Surrogate-model predictions

When tellurium replacing an oxygen atom paired with interstitial hydrogen in monoclinic HfO2 (space group P21/c) is calculated with ML-HSE06 (remark: shallow levels aren't counted), the transition level for +5/+3 relative to the VBM is 1.05 eV.